Neural-network predictions.

film of YSF(10-10) on SrAu<sub>2</sub>O<sub>4</sub>(112); ML-r2SCAN+rVV10 with HSE06 band edges; VBO (YSF relative to SrAu<sub>2</sub>O<sub>4</sub>) 0.55 eV